At the ML-r2SCAN meta-GGA level, triclinic Au2Cu2HgP12 (P1, No. 1) shows a calculated density of 5.60 g cm⁻³.
According to ML-r2SCAN meta-GGA, monoclinic IrPPt (P2_1/m, No. 11) has a calculated density of 15.9 g cm⁻³.
At the ML-r2SCAN meta-GGA level, tetragonal Mg3N7Zr4 (I4/mmm, No. 139) shows a calculated density of 5.52 g cm⁻³.
According to ML-r2SCAN meta-GGA, monoclinic B4Ca2Ni5 (C2/m, No. 12) has a calculated density of 5.43 g cm⁻³.
At the ML-r2SCAN meta-GGA level, orthorhombic Ba2Pt2Sn (Immm, No. 71) shows a calculated density of 9.5 g cm⁻³.
According to ML-r2SCAN meta-GGA, AgCuCdSiSe4 (I-4) has a calculated density of 5.44 g cm⁻³.
At the ML-r2SCAN+rVV10 level, Be7Gd2O10 (Pccm) shows a calculated density of 5.49 g cm⁻³.
According to ML-r2SCAN+rVV10, orthorhombic BCGe4La4 (Cmmm, No. 65) has a calculated density of 6.35 g cm⁻³.
According to ML-r2SCAN meta-GGA, monoclinic GeIn4 (C2/m, No. 12) has a calculated density of 6.90 g cm⁻³.
According to ML-r2SCAN meta-GGA, monoclinic O5TeZn2 (C2/c, No. 15) has a calculated density of 6.31 g cm⁻³.
At the ML-r2SCAN meta-GGA level, tetragonal Ce2Co15Pt2 (I4/mmm, No. 139) shows a calculated density of 10.2 g cm⁻³.
According to ML-r2SCAN meta-GGA, orthorhombic B2Hf2Ni3 (Cmmm, No. 65) has a calculated density of 11.2 g cm⁻³.
At the ML-DFT (PBEsol) level, rhombohedral Ba4O14PtTi3 (R-3m, No. 166) shows a calculated density of 6.52 g cm⁻³.
At the ML-r2SCAN+rVV10 level, hexagonal Ba4GeSb2Tl2 (P6_3/mcm, No. 193) shows a calculated density of 6.27 g cm⁻³.
According to ML-r2SCAN+U, Ni7GeSe2O13 (P-1) has a calculated density of 5.65 g cm⁻³.
According to ML-r2SCAN meta-GGA, Sc20AgRu3 (C2/m) has a calculated density of 4.05 g cm⁻³.
At the ML-r2SCANh level, monoclinic Cd8Ge15O40Ru (Pm, No. 6) shows a calculated density of 6.56 g cm⁻³.
At the ML-r2SCAN+rVV10 level, orthorhombic Cu2Te2V (Pnma, No. 62) shows a calculated density of 7.12 g cm⁻³.
According to ML-r2SCAN meta-GGA, NaPd8Sn4Br8 (R3m) has a calculated density of 6.21 g cm⁻³.
According to ML-r2SCAN meta-GGA, Cs3Mo4W6O23 (P21/c) has a calculated density of 7.11 g cm⁻³.
At the ML-r2SCAN+rVV10 level, cubic LiOsPdV (F-43m, No. 216) shows a calculated density of 11.5 g cm⁻³.
According to ML-r2SCAN+D4, orthorhombic GeTe4Ti (Cmc2_1, No. 36) has a calculated density of 6.11 g cm⁻³.
According to ML-r2SCAN meta-GGA, Li2NaP3O6S3 (P213) has a calculated density of 2.19 g cm⁻³.
At the ML-r2SCAN meta-GGA level, Zr3TeO8 (Pca21) shows a calculated density of 5.92 g cm⁻³.